These calculated values have been blurred a little, so none is exact

When Sb on Si's site next to a vacancy of Si in zinc-blende SiGe (space group F-43m) (an ordered alloy) is calculated with approximate HSE06 (remark: Sb_Si–v_Si(0) can rearrange into a lower defect; Sb_Si–v_Si can rearrange into a lower defect), the binding energy (positive if they attract) (Sb_Si(+1) + v_Si(-1) → Sb_Si–v_Si(0)) is 0.4 eV.
We ran approximate HSE06 on a Si_As-C_As pair in cubic BAs and found that its binding energy (positive if they attract) (between neutral defects) is -0.24 eV.
We ran approximate r2SCAN on Ge_i diffusion in zinc-blende GaAs (neutral charge state) and found that its migration barrier (in all three dimensions) is 0.76 eV.
We ran approximate HSE06 on a Ti_Zr-N_O pair in m-ZrO2 and found that its transition level above valence band (+2/-1) is 1.74 eV.
When a Va_Se-Va_Se pair in sphalerite ZnSe is calculated with approximate HSE06, the binding energy (positive if they attract) (v_Se(0) + v_Se(0) → v_Se–v_Se(0)) is 0.29 eV.
When diffusion of Hf-site Zr via Hf vacancies in monoclinic HfO2 (4- charge state) is calculated with approximate HSE06, the migration barrier (along [0 0 1]) is 2.91 eV.
When a C_N-Be_B pair in cubic BN is calculated with approximate HSE06, the binding energy (positive if they attract) (Be_B(-1) + C_N(-1) → Be_B–C_N(-2)) is -1.36 eV.
When a N_O-N_O pair in alpha-quartz SiO2 is calculated with approximate HSE06, the transition level above valence band (-1/-2) is 4.89 eV.
We ran approximate HSE06 on a Va_Si-Ga_Si pair in c-Si and found that its transition level above valence band (+1/0) is 0.03 eV.
We ran approximate HSE06 on a H_i-Ga_Al pair in sapphire (Al2O3) (remark: Ga_Al–H_i(-3) has rearranged away from the named sites; some electrons of Ga_Al–H_i(-3) may be the host's own; some electrons of Ga_Al(-2) may be the host's own) and found that its binding energy (positive if they attract) (Ga_Al(-2) + H_i(-1) → Ga_Al–H_i(-3)) is -0.25 eV.
We ran approximate HSE06 on S_i diffusion in β-Ga2O3 (2+ charge state) and found that its migration barrier (along [0 1 0]) is 0.54 eV.
When a Ti_In-C_O pair in bixbyite In2O3 is calculated with approximate HSE06 (remark: C_O–Ti_In(+7) has rearranged away from the named sites; the host may rearrange around C_O–Ti_In(+7); C_O–Ti_In(+7) may not be converged; C_O(+6) may not be converged), the binding energy (positive if they attract) (C_O(+6) + Ti_In(+1) → C_O–Ti_In(+7)) is -1.06 eV.
When Ag on Zn's site next to In on Zn's site in wurtzite ZnO (space group P63mc) is calculated with approximate HSE06, the binding energy (positive if they attract) (Ag_Zn(-1) + In_Zn(+1) → Ag_Zn–In_Zn(0)) is 0.61 eV.
We ran approximate HSE06 on an O_i-C_N pair in β-Si3N4 (space group P63/m, No. 176) and found that its binding energy (positive if they attract) (C_N(-1) + O_i(0) → C_N–O_i(-1)) is 2.85 eV.
When W_i diffusion in wurtzite GaN (3+ charge state, unpaired electrons: 1) is calculated with approximate HSE06, the migration barrier (within the (0 0 1) plane) is 0.73 eV.
When Ni_i diffusion in garnet Al5Y3O12 (2+ charge state, unpaired electrons: 2) is calculated with approximate HSE06, the migration barrier (in all three dimensions) is 0.84 eV.